Estimates, from a fitted model

Each compound, then its ML-estimated mean atomic volume [Å³]
Li3AlS3 (P21/c), 17.99
Tb2Te6Sn4Au, 29.8
PbSe1.95S0.05, 26.8
La3NiInSe7, 25.8
BNaO6Ti2, 11.06
Mg7Sb10Cl8O18, 17.67
Mg4CeSi3SbSe13 (P2_1/c), 25.0
ErCo2Sn, 16.40
Na7NiPAu5Se9, 23.6
RbNaGe4O9, 13.49
SrLiYSbP, 25.4
BaKFe3F12, 14.20
NaTi2ScS6 (P2_1/m), 20.4
H2PbCI0.25Br0.75O, 16.86
LaNiPd3, 17.23
TlBH2O4, 10.12